According to ML-r2SCAN+rVV10, ML ZrSe$_3$ on a NbC(100) electrode has an unrelaxed separation energy per unit area of 1.17 J m⁻².
At the ML-r2SCAN+rVV10 level, amorphous Hf$_{0.55}$Si$_{0.24}$Mg$_{0.21}$O$_{1.79}$ (remark: a learned potential made the glass) shows an energy of formation ΔE$_f$ of -3.41 eV atom⁻¹.
According to an ML model of a dielectric-dependent hybrid+SOC, the Ba$_{0.5}$Pb$_{0.5}$TiO$_3$–SrZr$_{0.5}$Sn$_{0.5}$O$_3$ heterointerface on a (001) SrTiO$_3$ substrate (remark: this method failed a lab check) has a conduction-band offset (second layer minus the first layer) of 2.77 eV.
According to ML-r2SCAN with HSE06's shift, amorphous Sn0.56Al0.3Mg0.14Ox (remark: a learned potential made the glass; this method failed a lab check) has a predicted Tauc bandgap E$_g$ of 2.94 eV.
At the ML-r2SCAN+rVV10 level, MoB$_2$S$_4$ (P$\bar{6}$m2) shows an effective mass of electrons of 0.65 m0.
According to ML-DFT (r2SCAN), KGe$_3$SbO$_5$ (R3m) has an optical dielectric constant calculated with r2SCAN of 4.18.
At the ML-r2SCAN+rVV10 level, Pd$_3$Sn(111) (Pm$\bar{3}$m) grown on As$_2$Te$_3$(001) (C2/m) (remark: this method failed a lab check) shows a work of separation of 1.30 J m⁻².
According to ML-r2SCAN+rVV10, K$_3$P(0001) (P6$_3$/mmc) grown on Sc$_2$O$_3$(110) (Ia$\bar{3}$) (remark: this method failed a lab check) has a work of separation of 0.66 J m⁻².
According to ML-r2SCAN+rVV10, Ba$_6$Sr$_4$Cu$_4$Ge$_5$Sb$_5$Au$_6$ (Amm2) has a modulus of elasticity in shear of 29.0 GPa.
According to ML-r2SCANh, BaHf(AlO$_3$)$_2$ (R$\bar{3}$) has a static dielectric constant κ of 12.1.
According to ML-DFT (r2SCAN), amorphous Bi$_{0.67}$La$_{0.33}$O$_{1.5}$ (remark: a learned potential made the glass) has a static dielectric constant of 22.6.
At the ML-DFT (r2SCAN) level, WRe$_2$C$_2$ (P6$_3$/mmc) shows a predicted bandgap of 0.00 eV.
At the ML-r2SCAN+rVV10 level, Sc2SbTe (Pmma) shows a predicted bandgap of 0.00 eV.
At the ML-r2SCAN+rVV10 level, amorphous SiBO$_x$N$_y$ (Si:B = 90:10, O:N = 51:49) (remark: a learned potential made the glass) shows an energy of formation ΔE$_f$ of -1.89 eV atom⁻¹.
According to ML-r2SCAN+rVV10 with HSE06 band edges, Cu(110) (Fm$\bar{3}$m) on a LaVO$_4$(010) (P2$_1$/c) substrate (remark: this method failed a lab check) has an E$_c$ − E$_F$ at the interface of 0.71 eV.
At the ML-DFT (r2SCAN) level, the Ag_Ga–Ga_Ag double antisite in AgGaSe$_2$ (I$\bar{4}$2d) (charge: 0) shows a formation energy of a close antisite pair of 1.46 eV.